Machine-learning estimates, not calculations

With ML-HSE06, we obtain for I on O's site next to Zr on Al's site in alpha-Al2O3 [R-3c] (remark: shallow levels aren't counted) a +1/0 level, VBM-referenced of 6.35 eV.
Calculations on the Sc_B-Cr_i complex in zinc-blende BAs with estimated HSE06 (remark: shallow levels aren't counted) yield a position of the +1/0 level above the VBM of 1.2 eV.